ML-PBEsol+U predicts that Ni(SeO4)2 [C2/m] (remark: without LO-TO splitting) has a highest zone-center phonon frequency of 1041 cm⁻¹.
ML-r2SCAN with HSE06 band edges gives Cl<sub>O</sub> in Ca1 O8 Te1 Zr2 [Cmmm] (remark: further charges may be stable) a transition level above valence band (+1/0) of 2.9 eV.
ML-r2SCAN meta-GGA predicts that C4 Mn2 V3 [P-3m1] has an estimated band gap of 0.0 eV.
ML-r2SCAN+rVV10 predicts that the YAlO<sub>3</sub> (100) (Pnma)/Pt (100) (Fm-3m) interface (remark: this method failed a lab check) has a work of separation of 1.9 J/m².